# Properties predicted by machine learning (not calculations)

When BaZn2Rh2O6 in Pnna, #52 is calculated with ML-r²SCAN (remark: without LO-TO splitting), the highest optical phonon frequency at Γ is 626 cm-1.
We ran ML-r2SCANh on Zn3Ti4Ta2SrO17 in R-3, #148 (remark: without LO-TO splitting) and found that its highest optical phonon frequency at Γ is 845 cm-1.
When N2H8Zn2O8P2 in P21/c is calculated with ML-r2SCAN+rVV10 (remark: without LO-TO splitting), the highest optical phonon frequency at Γ is 3472 cm-1.
When MnNiNa2O4 in P2/m, #10 is calculated with ML-r2SCAN+U (remark: without LO-TO splitting), the highest optical phonon frequency at Γ is 598 cm-1.
We ran ML-r2SCAN+rVV10 on Sr2H9N4NaO3S in P-1, #2 (remark: without LO-TO splitting) and found that its highest optical phonon frequency at Γ is 3775 cm-1.
We ran ML-r²SCAN on V3Al5Ta2Hf5S12O18 in P23, #195 (remark: without LO-TO splitting) and found that its highest optical phonon frequency at Γ is 911 cm-1.
We ran ML-r2SCAN+U on MgInO(PO4) in Pnma (remark: without LO-TO splitting) and found that its highest optical phonon frequency at Γ is 1142 cm-1.
When RuHf7Zn16O32 in P-1, #2 is calculated with ML-r²SCAN (remark: without LO-TO splitting), the highest optical phonon frequency at Γ is 746 cm-1.
We ran ML-r2SCAN+rVV10 on Sn3Mg2Se8 in P2/c, #13 (remark: without LO-TO splitting) and found that its highest optical phonon frequency at Γ is 286 cm-1.
We ran ML-r2SCAN+U on PuP2O6 in P-31m, #162 (remark: without LO-TO splitting) and found that its highest optical phonon frequency at Γ is 1017 cm-1.
We ran ML-r²SCAN on K3La6O10Br in C2 (remark: without LO-TO splitting) and found that its highest optical phonon frequency at Γ is 512 cm-1.
We ran ML-r²SCAN on ScGdO3 in Ibca (remark: without LO-TO splitting) and found that its highest optical phonon frequency at Γ is 634 cm-1.
We ran ML-r2SCAN+U on Ru2Pd2Cu3F18 in Pca21, #29 (remark: without LO-TO splitting) and found that its highest optical phonon frequency at Γ is 635 cm-1.
We ran ML-r2SCAN+rVV10 on In2GeTe4 in P1 (remark: without LO-TO splitting) and found that its highest optical phonon frequency at Γ is 196 cm-1.
We ran ML-r²SCAN on Gd9GeBi3O20 in P-1, #2 (remark: without LO-TO splitting) and found that its highest optical phonon frequency at Γ is 708 cm-1.
We ran ML-r2SCAN+rVV10 on C12H12Ag2CoN8 in P-421c, #114 (remark: without LO-TO splitting) and found that its highest optical phonon frequency at Γ is 3264 cm-1.
When Sc3SbO3 in C2/m, #12 is calculated with ML-r²SCAN (remark: without LO-TO splitting), the highest optical phonon frequency at Γ is 593 cm-1.
We ran ML-r2SCAN+U on CrK2OF5 in Cmcm, #63 (remark: without LO-TO splitting) and found that its highest optical phonon frequency at Γ is 1009 cm-1.
When NbMn2SrF8 in Cmmm, #65 is calculated with ML-r2SCAN+U (remark: without LO-TO splitting), the highest optical phonon frequency at Γ is 499 cm-1.
When VLaO4 in P-1, #2 is calculated with ML-r²SCAN (remark: without LO-TO splitting), the highest optical phonon frequency at Γ is 906 cm-1.
We ran ML-r2SCAN+U on BiVSbO6 in C2/c (remark: without LO-TO splitting) and found that its highest optical phonon frequency at Γ is 704 cm-1.
When NbRbS2 in P63/mmc, #194 is calculated with ML-r2SCAN+rVV10 (remark: without LO-TO splitting), the highest optical phonon frequency at Γ is 416 cm-1.
We ran ML-r2SCAN+U on WMn2Na3O6 in C2/m, #12 (remark: without LO-TO splitting) and found that its highest optical phonon frequency at Γ is 675 cm-1.
When AgNiCoF6 in P-31c is calculated with ML-r2SCAN+U (remark: without LO-TO splitting), the highest optical phonon frequency at Γ is 515 cm-1.